monoclinic Zn2Hg4Te3S3 (space group C2/m) | ML-r2SCAN | isotope-pure κph at T = 300 K, averaged over directions (BTE, r2SCAN): 0.49 W m-1 K-1
Ba3Y4Cr2O12 (space group Ibca), at 300 K | ML-r2SCAN | isotopically pure lattice thermal conductivity: 2.20 W m-1 K-1